Surrogate-model predictions

{"compound": "beta-N₄Si₃", "space_group": "P6₃/m", "system": "(In(Si)–P(Si)) defect complex", "method": "estimated HSE06", "pairing energy for (In(Si)–P(Si))⁺¹ from In(Si)⁰ + P(Si)⁺¹ (energy released on pairing) [eV]": 0.38}
{"compound": "alpha-quartz O₂Si", "space_group": "P3₂21", "system": "(C(O)–Oᵢ) defect complex", "method": "ML-predicted HSE06", "remark": "shallow levels aren't counted", "(-1/-2) charge transition level above the VBM [eV]": 6.69}
{"compound": "c-BN", "system": "(C(B)–Ge(B)) defect complex", "method": "surrogate HSE06", "remark": "shallow levels aren't counted", "(+2/0) charge transition level above the VBM [eV]": 4.04}
{"compound": "monoclinic O₂Zr", "space_group": "P2₁/c", "system": "(Zn(Zr)–Oᵢ) defect complex", "method": "ML-predicted HSE06", "pairing energy for (Zn(Zr)–Oᵢ)⁻² from Zn(Zr)⁻² + Oᵢ⁰ (energy released on pairing) [eV]": 0.47}
{"compound": "4H-CSi", "system": "(Mg(C)–Ti(Si)) defect complex", "method": "estimated HSE06", "pairing energy for (Mg(C)–Ti(Si))⁺² from Mg(C)⁺² + Ti(Si)⁰ (energy released on pairing) [eV]": 0.97}
{"compound": "zinc-blende InP", "space_group": "F-43m", "system": "Li on In's site next to Si on In's site", "method": "ML-HSE06", "pairing energy for (Li(In)–Si(In))⁰ from Li(In)⁻¹ + Si(In)⁺¹ (energy released on pairing) [eV]": 0.44}
{"compound": "hexagonal GaN", "system": "(Mn(Ga)–Mn(Ga)) defect complex", "method": "ML-predicted HSE06", "pairing energy for (Mn(Ga)–Mn(Ga))⁺² from Mn(Ga)⁺¹ + Mn(Ga)⁺¹ (energy released on pairing) [eV]": 0.15}
{"compound": "wurtzite AlN", "space_group": "P63mc", "system": "Li on Al's site next to Mn on Al's site", "method": "surrogate HSE06", "pairing energy for (Li(Al)–Mn(Al))⁺² from Li(Al)⁰ + Mn(Al)⁺² (energy released on pairing) [eV]": 0.47}